ML estimates for real and hypothetical materials (not calculations).

crystal, space group, case, functional, remark, result
Co(0001) on LaGaO3(120) (orthorhombic perovskite structure), -, -, ML-r2SCAN+rVV10 with HSE06 band edges, -, n-type SBH 2.36 eV
Sr2AmTaO6, P21/c, "americium self-interstitial, at the allowed chemical potentials that minimize its formation energy", ML-r2SCAN with HSE06 band edges, further charges may be stable, defect formation energy with E_F halfway between the VBM and CBM 2.93 eV
Ca3N2, Pn-3m, (100)-oriented surface, ML-DFT-r2SCAN, -, ionization energy 2.17 eV
Ir3V on a ZrO2 substrate, -, -, ML-DFT-r2SCAN, a learned potential made the glass, unrelaxed W_sep 2.50 J m⁻²